These calculated values have been blurred a little, so none is exact

ferroelectric orthorhombic HfO2, V_O vacancy
functional: approximate HSE06
transition level for +2/+1 relative to the VBM: 3.86 eV

monoclinic ZrO2, Ga in place of one Zr atom next to Ta replacing a Zr atom
functional: approximate HSE06
binding energy (positive if they attract) (Ga_Zr(-1) + Ta_Zr(+1) → Ga_Zr–Ta_Zr(0)): 0.44 eV

4H-SiC (P6_3mc, no. 186), vanadium substituting for silicon complexed with aluminum substituting for silicon
functional: approximate DFT-HSE06
pair binding energy for Al_Si (q = -1) + vanadium_Si (q = 0) → (Al_Si–vanadium_Si) (q = -1) (positive means attraction): -0.28 eV

sapphire (Al2O3), interstitial H beside a missing Al atom
functional: approximate HSE06
remark: v_Al can rearrange into a lower defect
binding energy (positive if they attract) (between neutral defects): 7 eV